Neither calculated nor measured, every value below is a machine-learned model's estimate of what the named method would find. Some random noise has been added.

In the ML-estimated HSE description of Zr on Ga's site next to interstitial O in zinc-blende GaP (F-43m), the binding energy (positive if they attract) (between neutral defects) is 2.3 eV.
Result for the Cl interstitial at the In0.9P0.1O1.6/silicon(100) interface (remark: an idealized interface; a learned potential made the glass), ML-estimated r²SCAN level, segregation energy: -5.35 eV.
Turning to interstitial Ru next to interstitial Zn in C (Fd-3m), the ML-estimated HSE pair binding energy for neutral pair from neutral constituents (isolated defects minus complex) amounts to 4.05 eV.
The dopant segregation energy (best interface site relative to the semiconductor interior, negative if the interface is preferred) obtained with ML-estimated r²SCAN for interstitial F at the interface between pentatantalum trisilicide and silicon(111) (remark: an idealized interface) is about -0.88 eV.
Turning to the N-on-Si substitution located at the silicon(111)/magnesium boundary (remark: an idealized interface), the ML-estimated r²SCAN interfacial segregation energy amounts to -2.27 eV.
Based on ML-estimated r2SCAN+rVV10, the work of separation after relaxation for a film of chromium(110) on rock salt-structured niobium nitride (110) with O at an areal density of 3.1 nm^-2 at the interface (remark: this method has passed no lab check, and failed one on pairs that react) is estimated at 3.0 J m⁻².
ML-estimated HSE predicts the binding energy (positive if they attract) (between neutral defects) for a defect pair of substitutional barium and substitutional fluorine (Ba(Ge)–F(Ge)) in diamond-cubic Ge to be about 3.3 eV.
Here the segregation energy (dopant energy at the best interface site minus that inside the semiconductor) for Ni at an interstitial site at the interface between titanium carbide and germanium(111) (remark: an idealized interface) is given by ML-estimated r²SCAN as -1.4 eV.
For a sulfur–palladium defect pair (S_i–Pd_i) in cubic gallium arsenide, the pairing energy (neutral pair from neutral constituents, energy cost of separating the pair) at the ML-estimated HSE level of theory is 1.0 eV.
Next is the Cl_i defect at the junction of copper dialuminide and silicon(100) (remark: an idealized interface), where ML-estimated r²SCAN puts the energy of segregation (dopant at the optimal interface site minus dopant in the semiconductor) at -4.35 eV.
Q: What is the ML-estimated r²SCAN relaxed separation work for a film of niobium(110) on Ti-terminated 211 MAX-structured Ti2AlN(0001) with 1/2 ML of H at the interface (remark: not checked against measurements)? A: 3.5 J m⁻².
At the ML-estimated HSE level, the incremental binding energy (separate cluster and interstitial minus the combined complex, all neutral) for interstitial Ag trapped by a vacancy decorated with one N on adjacent substitutional sites in silicon is 4.4 eV.
Based on ML-estimated r²SCAN, the separation energy per unit area (after relaxation, impurity kept on the side that minimizes the energy) for gallium(010) in contact with alumina(01-12) (corundum type) across an interface containing 9.2e14 atoms/cm² of N (remark: not checked against measurements) is estimated at 1.5 J m⁻².
System: copper(001)/ζ-Fe2N-structured ditungsten carbide (111) with 12.2 H atoms per square nanometre between film and substrate (remark: this method has passed no lab check, and failed one on pairs that react); functional: ML-estimated r2SCAN+rVV10; work of separation after relaxation: 2.4 J m⁻².
At the ML-estimated r²SCAN level, the interfacial dopant segregation energy for P at a site normally held by Si located at the silicon(100)/Al2Hf2O7 boundary (remark: an idealized interface; a learned potential made the glass) is about -0.7 eV.
